Estimates, from a fitted model

# ML-estimated refractive index
O0.53S0.47 (P1): 1.70
Na2AlH4BrO4: 1.53
NaBa3TaO6: 1.96
PdBr0.8Cl1.2: 2.40
VSb2PCl14: 1.89
Cs6Rb2Cd3Cl14: 1.60
Mg0.056Hf0.056Al0.7104Ga0.1776N: 2.18
K2CuH4Br4O2: 1.72
CsYS2: 2.19
Li2CuCl4: 1.74
RbRhPtF6: 1.72
Sr3RbNbO6: 1.90
RbDyZnSe3: 2.35
P2PdO4: 1.82
Pr2Mo2O9: 2.09
Pb0.516Ca0.398Ba0.0765Ni0.0085F2: 1.65
Ag2Zn2S3O12 (P2_13, No. 198): 1.69
K0.85Na0.15GaS2O8: 1.57
Pb2Ni(BO3)2: 2.10
CsCoBr3: 1.83
Na3ErCrCl3O12: 1.64
NaIn(SnO3)2: 1.96
AgGa0.9In0.1S2: 2.42
WO2.9F0.1: 2.36
Nb0.1Pt0.9S2 (R3m, No. 160): 4.20
K2Cu2Mo3O12 (P213): 1.88
Lu0.3Nd0.7VO4: 2.02
Cs2Ca(CO3)2: 1.63
Ge3I4O12: 1.96
BaLa2CuS5: 2.61
Ba2Y(BO3)2Cl: 1.75
Er2Zn(SO4)2(SeO3)2: 1.72